Machine-learning estimates, not calculations

Calculations on a hexagonal Cd(10-10)/TaN(10-10) (P-6m2) junction with ML-r²SCAN+rVV10 yield a work of separation of 1 J/m².
Calculations on a cubic C(100)/tetragonal BiOF(001) junction with ML-r²SCAN+rVV10 yield a work of separation of 0.5 J/m².
With ML-r²SCAN+rVV10, we obtain for a tetragonal Ba2Nb5O9(001)/β-W(110) junction a work of separation of 2.3 J/m².
With ML-r²SCAN+rVV10, we obtain for Fm-3m Ag(111) on F-43m InAs(110) (remark: this method failed a lab check: work of separation) a work of separation of 1.1 J/m².
Calculations on Fd-3m Ge(100) on Fm-3m K2O(111) with ML-r²SCAN+rVV10 yield a work of separation of 0.5 J/m².
Calculations on a monoclinic Nb2Se3(10-1)/orthorhombic Nb5B6(010) junction with ML-r²SCAN+rVV10 yield a work of separation of 2.3 J/m².
Calculations on Pm-3m HfRu(110) on Im-3m Cr(110) with ML-r²SCAN+rVV10 yield a work of separation of 4 J/m².
Calculations on a cubic PbSe(100)/tetragonal KGa3(112) junction with ML-r²SCAN+rVV10 yield a work of separation of 0.7 J/m².
Calculations on Fm-3m Ir(110) on P-3m1 CaMg2Bi2(0001) with ML-r²SCAN+rVV10 (remark: this method failed a lab check: work of separation) yield a work of separation of 2.8 J/m².
With ML-r²SCAN+rVV10, we obtain for a hexagonal HfB2(0001)/MoSi2-type TaNi2(001) junction a work of separation of 5.5 J/m².
Calculations on a fcc Cu(100)/tetragonal Ba3SiO5(110) junction with ML-r²SCAN+rVV10 (remark: this method failed a lab check: work of separation) yield a work of separation of 1.1 J/m².
Calculations on an orthorhombic InS(010)/cubic GaN(110) junction with ML-r²SCAN+rVV10 yield a work of separation of 1.8 J/m².
Calculations on P63mc Ru7B3(10-10) on R-3m KLaO2(0001) with ML-r²SCAN+rVV10 (remark: this method failed a lab check: work of separation) yield a work of separation of 0.7 J/m².
Calculations on a 413 MAX phase AlTi4N3(0001)/rhombohedral RhF3(01-12) junction with ML-r²SCAN+rVV10 (remark: this method failed a lab check: work of separation) yield a work of separation of 5 J/m².
With ML-r²SCAN+rVV10, we obtain for a hexagonal Ti2InN(0001)/orthorhombic PbBr2(100) junction (remark: this method failed a lab check: work of separation) a work of separation of 2 J/m².
With ML-r²SCAN+rVV10, we obtain for a Cu3Au-type PaIr3(100)/tetragonal Ca4Sb2O(001) junction (remark: this method failed a lab check: work of separation) a work of separation of 2.2 J/m².
With ML-r²SCAN+rVV10, we obtain for Fm-3m NaCl(100) on I-42d ZnGeP2(100) a work of separation of 0.2 J/m².
Calculations on a hexagonal PtSb(10-10)/trigonal Ni2In3(10-10) junction with ML-r²SCAN+rVV10 yield a work of separation of 1.8 J/m².
With ML-r²SCAN+rVV10, we obtain for I4/mcm CuAl2(101) on R-3 CaSnF6(01-12) (remark: this method failed a lab check: work of separation) a work of separation of 0.6 J/m².
Calculations on a hexagonal MoN(11-20)/cubic Rb2S(111) junction with ML-r²SCAN+rVV10 (remark: this method failed a lab check: work of separation) yield a work of separation of 1 J/m².
Calculations on an orthorhombic InS(100)/tetragonal BaO2(001) junction with ML-r²SCAN+rVV10 yield a work of separation of 0.3 J/m².
With ML-r²SCAN+rVV10, we obtain for Ca(001) on TiSi(110) (FeB structure) (remark: this method has passed no lab check, and failed one on pairs that react) a work of separation of 1.8 J/m².
Calculations on Pm-3m Sc3InN(100) on Pm-3m VTc(110) with ML-r²SCAN+rVV10 yield a work of separation of 3.6 J/m².
Calculations on a NaTl-type LiGa(110)/B2 PrMg(110) junction with ML-r²SCAN+rVV10 yield a work of separation of 1.6 J/m².